Estimated by a model fitted to DFT

## Pm-3m Ni3Si(111) on Fddd TiGe2(010)
ML-estimated r²SCAN+rVV10 results
interfacial work of separation: 3.25 J/m^2